| Formula | Method | Remark | Work of separation [J/m²] |
|---|---|---|---|
| V5Si3(110)/ZnO(10-10) | ML-r²SCAN+rVV10 | this method failed a lab check | 2.62 |